Estimated by a model fitted to DFT

zinc-blende GaAs, Zr_i diffusion, neutral charge state / surrogate DFT (r2SCAN) / migration barrier 1.71 eV
InGaZnO4 (P2/m), Na on In's site next to Sn on In's site, an ordered alloy / ML-hybrid DFT (HSE06) / Eb for (Na_In-Sn_In)^+1 from Na_In^0 + Sn_In^+1 (energy cost of separating the pair) 0.19 eV
diamond-cubic Ge (Fd-3m), vanadium interstitial paired with an oxygen interstitial / estimated hybrid DFT (HSE06) (remark: shallow levels aren't counted) / (+2/+1) level's depth below the conduction band minimum 0.64 eV
ZrN (Fm-3m), P migration by the vacancy mechanism, rock-salt, on N's site, paired with a vacancy of N / surrogate DFT (r2SCAN) / migration barrier 3.88 eV
zinc-blende ZnTe, hydrogen interstitial paired with an yttrium atom occupying a zinc lattice site (H_i–Y_Zn) / ML-estimated hybrid DFT (HSE06) / Eb for (Y_Zn-H_i)^0 from Y_Zn^+1 + H_i^-1 (energy cost of separating the pair) 0.73 eV
HfO2 (Pca21), interstitial F next to interstitial Mn / ML-predicted hybrid DFT (HSE06) / Eb for Fermi level at the host's own trapped hole's level (energy cost of separating the pair) -0.25 eV
wurtzite ZnO (P63mc), zirconium atom occupying a zinc lattice site paired with a silicon atom occupying a zinc lattice site (Zr_Zn–Si_Zn) / estimated hybrid DFT (HSE06) / Eb for (Si_Zn-Zr_Zn)^+2 from Si_Zn^+2 + Zr_Zn^+2 + 2 e⁻ (energy cost of separating the pair) -0.87 eV
rhombohedral LaAlO3, germanium atom occupying an aluminum lattice site paired with a fluorine atom occupying an oxygen lattice site (Ge_Al–F_O) / ML-hybrid DFT (HSE06) / Eb for (F_O-Ge_Al)^+1 from F_O^+1 + Ge_Al^0 (energy cost of separating the pair) 0.19 eV
Cu2O (Pn-3m), Fe on Cu's site next to a vacancy of Cu / ML-hybrid DFT (HSE06) / Eb for neutral defects (energy cost of separating the pair) 1.68 eV
diamond (C), copper interstitial paired with substitutional magnesium (Cu_i–Mg_C) / ML-estimated hybrid DFT (HSE06) (remark: shallow levels aren't counted) / (+1/0) level relative to the valence band maximum 1.49 eV
hexagonal La2O3 (P-3m1), iron atom occupying a lanthanum lattice site paired with a fluorine atom occupying an oxygen lattice site (Fe_La–F_O) / surrogate hybrid DFT (HSE06) / Eb for (F_O-Fe_La)^+1 from F_O^+1 + Fe_La^0 (energy cost of separating the pair) 0.18 eV
beta-Ga2O3 (C2/m), molybdenum atom occupying a gallium lattice site paired with a carbon atom occupying an oxygen lattice site (Mo_Ga–C_O) / estimated hybrid DFT (HSE06) / Eb for Fermi level at the host's own trapped hole's level (energy cost of separating the pair) -3.16 eV